Estimated by a model fitted to DFT

Within estimated r2SCAN+rVV10, the δ-Ni$_2$Si (001)/orthorhombic ZrGe$_2$ (010) interface is found to have a work of interfacial separation of 3.53 J m⁻². Within estimated r2SCAN+rVV10, the Chevrel-phase Mo$_3$Te$_4$ (01$\bar{1}$2)/bcc Mo (100) interface is found to have a work of interfacial separation of 2.3 J m⁻². Within estimated r2SCAN+rVV10, the rhombohedral PdCoO$_2$ (0001)/hexagonal TaSi$_2$ (0001) interface is found to have a work of interfacial separation of 5.75 J m⁻². Within estimated r2SCAN+rVV10, the tetragonal Ba$_2$PbO$_4$ (110)/rhombohedral GeTe (11$\bar{2}$0) interface is found to have a work of interfacial separation of 0.84 J m⁻². Pnma LaBO3(101) on I4/mmm SrO2(001) was studied in estimated r2SCAN+rVV10, where its work of interfacial separation equals 0.62 J m⁻². Within estimated r2SCAN+rVV10, the KTaO$_3$ (110)–Sb (0001) interface (remark: this method failed a lab check: a work of adhesion's change between two substrates) is found to have a work of separation (WoS) of 0.29 J m⁻². the TiSi$_2$ (010) (Cmcm)/monoclinic Ba$_3$As$_{14}$ (010) interface was studied in estimated r2SCAN+rVV10 (remark: this method failed a lab check: work of separation), where its work of interfacial separation equals 1.54 J m⁻². P63/mmc Tm(10-10) on C2/c Pd5B2(201) was studied in estimated r2SCAN+rVV10, where its work of interfacial separation equals 3.81 J m⁻².